Surrogate-model predictions

Nb₅Te₄(100)/B(01-12) interface
functional: ML-r2SCAN+rVV10
remark: this method failed a lab check: work of separation
W_sep: 1.99 J/m²

Cs(110)/InNbO₄(010) interface
functional: ML-r2SCAN+rVV10
remark: this method failed a lab check: work of separation
W_sep: 1.05 J/m²

P4/mmm CuAu(101) on C2/m Nb6C5(021)
functional: ML-r2SCAN+rVV10
W_sep: 3.05 J/m²

Fd-3m Pd13Te3(100) on P42/mnm CrO2(100)
functional: ML-r2SCAN+rVV10
W_sep: 1.58 J/m²

Pm-3n Mo3Ga(110) on Pmmn CuTe(001)
functional: ML-r2SCAN+rVV10
W_sep: 2.04 J/m²

CoB(001)/ThO₂(111) interface
functional: ML-r2SCAN+rVV10
remark: this method failed a lab check: work of separation
W_sep: 1.26 J/m²

Al₃Sc(111)/Mo₅Si₃(101)
functional: ML-r2SCAN+rVV10
remark: this method has passed no lab check, and failed one on pairs that react
W_sep: 3.36 J/m²

SrTl(111)/Mo₃Te₄(10-11) interface
functional: ML-r2SCAN+rVV10
W_sep: 1.47 J/m²

Al(100)/Cr₃C₂(100) interface
functional: ML-r2SCAN+rVV10
W_sep: 3.86 J/m²

P63/mmc ZrNi3(10-10) on R-3m NaN3(11-20)
functional: ML-r2SCAN+rVV10
remark: this method failed a lab check: work of separation
W_sep: 0.87 J/m²

Pnnm InS(010) on F-43m GaN(110)
functional: ML-r2SCAN+rVV10
W_sep: 1.83 J/m²

I-42d ZnGeAs2(101) on I4/mmm Sr2ZnN2(110)
functional: ML-r2SCAN+rVV10
W_sep: 0.94 J/m²

Tc(10-10)/Zr(0001) interface
functional: ML-r2SCAN+rVV10
W_sep: 4.87 J/m²

Cu₃Al(001)/B₆P(01-12) interface
functional: ML-r2SCAN+rVV10
remark: this method failed a lab check: work of separation
W_sep: 2.91 J/m²

TaP(101)/YbHg(111) interface
functional: ML-r2SCAN+rVV10
W_sep: 2.18 J/m²

TaN(10-10) (P-62m)/WC(10-11) interface
functional: ML-r2SCAN+rVV10
W_sep: 4.63 J/m²

NbAu₂(11-20)/MgGeP₂(001) interface
functional: ML-r2SCAN+rVV10
remark: this method failed a lab check: work of separation
W_sep: 2.61 J/m²

Co₂MnGe(100)/TiS₂(0001) interface
functional: ML-r2SCAN+rVV10
remark: this method failed a lab check: work of separation
W_sep: 2.1 J/m²

Ca₃SnO(110)/Sc₂Te₃(001) interface
functional: ML-r2SCAN+rVV10
W_sep: 0.89 J/m²

BaZnF₄(010)/Nd₂O₂Te(103) interface
functional: ML-r2SCAN+rVV10
W_sep: 0.74 J/m²

MgGeN₂(100)/Ca₂GeO₄(100) interface
functional: ML-r2SCAN+rVV10
W_sep: 1.86 J/m²

Er(0001)/NiSi(111) interface
functional: ML-r2SCAN+rVV10
W_sep: 3.89 J/m²

PdCoO₂(0001)/Nb₃Te(111) interface
functional: ML-r2SCAN+rVV10
W_sep: 4.78 J/m²

AgAuF₄(100)/TlBr(100) interface
functional: ML-r2SCAN+rVV10
W_sep: 0.31 J/m²